According to ML-r2SCAN, Ba4H4IBr2ClO4 (P4/mmm, No. 123) has a static permittivity of 10.4.